Surrogate-model predictions

A nearest-neighbor pair of a Zn atom occupying an Al site and Li at an Al site in corundum (Al2O3) was studied in ML-estimated HSE06 (remark: shallow levels aren't counted), where its transition level above valence band (-1/-2) equals 1.65 eV. Within surrogate HSE06, a complex of a Hf atom occupying a Sr site and Ni at a Ti site in tetragonal SrTiO3 (remark: shallow levels aren't counted) is found to have a (+1/0) level measured from the valence band maximum of 1 eV. Within surrogate HSE06, Ti at a site normally held by Ga directly beside the Ni_i defect in beta-Ga2O3 in C2/m (remark: shallow levels aren't counted) is found to have a +2/+1 ionization level above the VBM of 2.74 eV. The C_Ca-S_F complex in CaF2 in Fm-3m was studied in surrogate HSE06 (remark: shallow levels aren't counted), where its transition level above valence band (-1/-3) equals 7.33 eV. Within surrogate HSE06, the Ga-on-In substitution directly beside an empty In lattice site in zinc-blende InP in F-43m (remark: shallow levels aren't counted) is found to have a (-2/-3) level measured from the valence band maximum of 1.05 eV. Within estimated HSE06, La on the Ga site next to a Mn_In substitution in crystalline InGaZnO4, with Ga and Zn ordered in rows (remark: shallow levels aren't counted) is found to have a (+2/+1) level measured from the valence band maximum of 0.32 eV. Within ML-estimated HSE06, interstitial Ga next to interstitial Ga in wurtzite GaN (remark: shallow levels aren't counted) is found to have a thermodynamic +1/0 level above the valence band of 2.83 eV. Within ML-HSE06, Li substituting for Be paired with Zn occupying one Be site at nearest-neighbour distance in wurtzite BeO in P63mc (remark: shallow levels aren't counted) is found to have a 0/-1 ionization level above the VBM of 2.13 eV. Bromine replacing a sulfur atom next to a zinc atom occupying a molybdenum site in bulk 2H-MoS2 was studied in surrogate HSE06 (remark: shallow levels aren't counted), where its -1/-2 level relative to the VBM equals 0.75 eV. Interstitial Cu next to interstitial Fe in zinc-blende GaAs in F-43m was studied in ML-estimated HSE06 (remark: shallow levels aren't counted), where its location of ε(+1/-1) above the valence band edge equals 1.28 eV. Within ML-predicted HSE, a pair made of a Sc substitutional and the vanadium interstitial in silicon (remark: shallow levels aren't counted) is found to have a (+/0) thermodynamic transition level above the valence band edge of 0.77 eV. Within ML-estimated HSE06, a vacancy left by a missing Si atom paired with a single As atom replacing O at nearest-neighbour distance in α-quartz SiO2 (remark: shallow levels aren't counted) is found to have a E(0/-1) − E_VBM of 4.16 eV.